Estimates, from a fitted model

ML-estimated refraction index:
RbAlS2: 1.90
Ba<sub>2</sub>Mn<sub>0.5</sub>Zn<sub>0.5</sub>Ag<sub>1.854</sub>Se<sub>2</sub>O<sub>2</sub> (I4/mmm): 2.59
KSr<sub>3</sub>Zn<sub>3</sub>HgCl<sub>15</sub>: 1.67
mercury dihydride (HgH<sub>2</sub>): 2.13
K<sub>3</sub>Bi<sub>3</sub>Pd<sub>2</sub>W<sub>6</sub>S<sub>26</sub>: 3.05
NaPr<sub>6</sub>ClO<sub>13</sub>: 1.96
Tl<sub>2</sub>SeBr<sub>6</sub>: 2.50
BaY<sub>2</sub>PtO<sub>5</sub>: 2.23
Cs<sub>2</sub>SiCl<sub>6</sub>: 1.62
Rb₂OsCCl₅O: 1.71
Mg<sub>3</sub>Gd<sub>6</sub>Al<sub>2</sub>H<sub>12</sub>O<sub>21</sub>: 1.83
Mg<sub>0.55</sub>Yb<sub>0.1</sub>Er<sub>0.015</sub>F<sub>2.45</sub>: 1.44
Y2C2O7: 1.76
Al<sub>2</sub>Co<sub>3</sub>Ge<sub>3</sub>O<sub>12</sub>: 1.92
NaZrF₅ (sodium zirconium fluoride) (P-1): 1.40
CsMnBeAg<sub>2</sub>F<sub>7</sub>: 1.54
Nd<sub>0.25</sub>Y<sub>1.75</sub>O<sub>3</sub>: 1.92
Sc<sub>2</sub>CdPdO<sub>5</sub>: 2.30
MgSnP<sub>2</sub>: 2.92
NaY(SiO<sub>3</sub>)<sub>2</sub>: 1.65
K<sub>0.87</sub>Li<sub>0.13</sub>AlGeO<sub>4</sub>: 1.58
N<sub>2</sub>H<sub>8</sub>CuF<sub>4</sub> (Pnma): 1.48
PdTa2O6: 2.38
Sn<sub>2</sub>Bi<sub>2</sub>O<sub>7</sub>: 2.34